Estimated by a model fitted to DFT

According to surrogate hybrid DFT (HSE06), the Na-vacancy pair (Na$_{\mathrm{Hf}}$–v$_{\mathrm{Zr}}$) in ordered Hf$_{0.5}$Zr$_{0.5}$O$_2$ [Pc] (ordered arrangement of the alloy atoms) has a binding energy (Na$_{\mathrm{Hf}}^{-1}$ + v$_{\mathrm{Zr}}^{-1}$ → (Na$_{\mathrm{Hf}}$-v$_{\mathrm{Zr}}$)$^{-2}$, > 0 is attractive) of 1.34 eV. At the ML-hybrid DFT (HSE06) level, the Be-Se pair (Be$_{\mathrm{In}}$–Se$_{\mathrm{O}}$) in bixbyite In$_2$O$_3$ shows a binding energy (neutral pair from neutral constituents, > 0 is attractive) of 1.53 eV. At the surrogate hybrid DFT (HSE06) level, the Na-vacancy pair (Na$_{\mathrm{Hf}}$–v$_{\mathrm{Hf}}$) in monoclinic HfO$_2$ shows a binding energy (neutral pair from neutral constituents, > 0 is attractive) of 1.56 eV. At the ML-predicted hybrid DFT (HSE06) level, the Ge-Nb pair (Ge$_{\mathrm{Ga}}$–Nb$_{\mathrm{Ga}}$) in zinc-blende GaP [F-43m] shows a binding energy (Fermi energy at the conduction band edge, > 0 is attractive) of 0.39 eV. According to estimated hybrid DFT (HSE06), the Ta-Zn pair (Ta$_{\mathrm{Ga}}$–Zn$_{\mathrm{Ga}}$) in CuAu-I ordered In$_{0.5}$Ga$_{0.5}$As (ordered arrangement of the alloy atoms) has a binding energy (neutral pair from neutral constituents, > 0 is attractive) of 0.94 eV. According to ML-hybrid DFT (HSE06), the Ta-Zn pair (Ta$_{\mathrm{Zr}}$–Zn$_{\mathrm{Zr}}$) in m-ZrO$_2$ has a binding energy (Fermi energy at the conduction band edge, > 0 is attractive) of 0.16 eV. At the ML-hybrid DFT (HSE06) level, the W-N pair (W$_{\mathrm{Al}}$–N$_{\mathrm{i}}$) in 2H-AlN (remark: shallow levels aren't counted) shows an E(+1/0) - E$_{VBM}$ of 2.64 eV. According to ML-predicted hybrid DFT (HSE06), the Ca-N pair (Ca$_{\mathrm{La}}$–N$_{\mathrm{O}}$) in A-La$_2$O$_3$ (remark: shallow levels aren't counted) has an E(+2/+1) - E$_{VBM}$ of 1.94 eV. At the ML-predicted DFT (r2SCAN) level, O migration by the vacancy mechanism in Al [Fm-3m] (fcc, on Al's site, paired with a vacancy of Al) shows a migration barrier of 1.12 eV. At the surrogate DFT (r2SCAN) level, diffusion of interstitial In in garnet Y$_3$Al$_5$O$_{12}$ (q=+1) shows a migration barrier of 0.68 eV. At the surrogate hybrid DFT (HSE06) level, diffusion of interstitial Si in wurtzite ZnO (q=+2) shows a migration barrier of 1.1 eV. At the ML-predicted hybrid DFT (HSE06) level, interstitial Fe next to interstitial vanadium (V, which isn't a vacancy) in diamond-cubic Ge [Fd-3m] shows a binding energy (neutral pair from neutral constituents, > 0 is attractive) of 0.65 eV. At the estimated hybrid DFT (HSE06) level, Ag on Hf's site next to interstitial Na in HfSiO4 [I41/amd] (remark: shallow levels aren't counted) shows an E(−1/−2) - E$_{VBM}$ of 1.75 eV. At the ML-estimated hybrid DFT (HSE06) level, the Zn-F pair (Zn$_{\mathrm{Al}}$–F$_{\mathrm{i}}$) in α-Al$_2$O$_3$ shows a binding energy (Zn$_{\mathrm{Al}}^{-1}$ + F$_{\mathrm{i}}^{0}$ → (Zn$_{\mathrm{Al}}$-F$_{\mathrm{i}}$)$^{-1}$, > 0 is attractive) of 0.35 eV. According to estimated DFT (r2SCAN), S migration by the interstitial mechanism in BeO [P63mc] (wurtzite, charge -2) has a migration barrier of 2.4 eV. According to estimated hybrid DFT (HSE06), diffusion of interstitial S in rhombohedral LaAlO$_3$ (q=0) has a migration barrier of 1.22 eV. At the estimated hybrid DFT (HSE06) level, the vacancy-Be pair (v$_{\mathrm{Ge}}$–Be$_{\mathrm{i}}$) in zinc-blende Si$_{0.5}$Ge$_{0.5}$ (ordered arrangement of the alloy atoms) shows a binding energy (v$_{\mathrm{Ge}}^{-1}$ + Be$_{\mathrm{i}}^{+2}$ → (v$_{\mathrm{Ge}}$-Be$_{\mathrm{i}}$)$^{+1}$, > 0 is attractive) of 2.1 eV. At the ML-hybrid DFT (HSE06) level, Mo on Y's site next to interstitial O in cubic Y2O3 [Ia-3] (remark: shallow levels aren't counted) shows an E(+1/0) - E$_{VBM}$ of 2.56 eV. According to estimated DFT (r2SCAN), diffusion of interstitial I in wurtzite GaN (q=+1) has a migration barrier of 1.2 eV. At the surrogate hybrid DFT (HSE06) level, Be on C's site next to Cl on C's site in C [Fd-3m] shows a binding energy (Be$_{\mathrm{C}}^{-2}$ + Cl$_{\mathrm{C}}^{+1}$ → (Be$_{\mathrm{C}}$-Cl$_{\mathrm{C}}$)$^{-1}$, > 0 is attractive) of 4.55 eV. According to ML-estimated hybrid DFT (HSE06), the C-C pair (C$_{\mathrm{N}}$–C$_{\mathrm{N}}$) in beta-Si$_3$N$_4$ [P6$_3$/m] (remark: shallow levels aren't counted) has an E$_{CBM}$ - E(+1/0) of 4.78 eV. According to ML-predicted hybrid DFT (HSE06), the Zn-Ni pair (Zn$_{\mathrm{Sr}}$–Ni$_{\mathrm{i}}$) in tetragonal SrTiO$_3$ [I4/mcm] has a binding energy (Zn$_{\mathrm{Sr}}^{+1}$ + Ni$_{\mathrm{i}}^{+2}$ → (Zn$_{\mathrm{Sr}}$-Ni$_{\mathrm{i}}$)$^{+3}$, > 0 is attractive) of 0.64 eV. At the ML-estimated hybrid DFT (HSE06) level, Al on B's site next to Y on B's site in h-BN [P63/mmc] shows a binding energy (Al$_{\mathrm{B}}^{0}$ + Y$_{\mathrm{B}}^{+1}$ → (Al$_{\mathrm{B}}$-Y$_{\mathrm{B}}$)$^{+1}$, > 0 is attractive) of 0.66 eV. According to surrogate hybrid DFT (HSE06), the As-Fe pair (As$_{\mathrm{Si}}$–Fe$_{\mathrm{i}}$) in 4H-SiC [P6$_3$mc] (remark: shallow levels aren't counted) has an E$_{CBM}$ - E(+2/+1) of 1.62 eV. According to ML-estimated DFT (r2SCAN), diffusion of interstitial N in diamond-cubic Si (q=0) has a migration barrier of 1.01 eV. According to ML-estimated hybrid DFT (HSE06), the Cu-Li pair (Cu$_{\mathrm{Ga}}$–Li$_{\mathrm{i}}$) in β-Ga$_2$O$_3$ [C2/m] has a binding energy (neutral pair from neutral constituents, > 0 is attractive) of 3.35 eV. According to ML-predicted hybrid DFT (HSE06), Re on Si's site next to interstitial H in α-quartz SiO2 [P3221] has a binding energy (Re$_{\mathrm{Si}}^{+1}$ + H$_{\mathrm{i}}^{+1}$ → (Re$_{\mathrm{Si}}$-H$_{\mathrm{i}}$)$^{+2}$, > 0 is attractive) of -0.77 eV. According to ML-predicted hybrid DFT (HSE06), the complex formed by a Ge-on-B substitution and a Zn-on-B substitution in c-boron arsenide has a binding energy (Fermi energy at mid-gap, > 0 is attractive) of 0.35 eV. According to estimated hybrid DFT (HSE06), the Sr-vacancy pair (Sr$_{\mathrm{Mg}}$–v$_{\mathrm{O}}$) in periclase (MgO) has a binding energy (Fermi energy at mid-gap, > 0 is attractive) of 0.54 eV. At the ML-estimated hybrid DFT (HSE06) level, diffusion of O-site S via O vacancies in rutile GeO$_2$ (q=+2) shows a migration barrier of 2.62 eV. At the surrogate hybrid DFT (HSE06) level, the Na-Li pair (Na$_{\mathrm{In}}$–Li$_{\mathrm{i}}$) in cubic InP [F-43m] shows a binding energy (Na$_{\mathrm{In}}^{-1}$ + Li$_{\mathrm{i}}^{+1}$ → (Na$_{\mathrm{In}}$-Li$_{\mathrm{i}}$)$^{0}$, > 0 is attractive) of 0.59 eV. At the ML-estimated hybrid DFT (HSE06) level, the Ca-Hf pair (Ca$_{\mathrm{Ga}}$–Hf$_{\mathrm{Zn}}$) in InGaZnO$_4$ [P2/m] (ordered arrangement of the alloy atoms) (remark: shallow levels aren't counted) shows an E(+2/+1) - E$_{VBM}$ of 0 eV.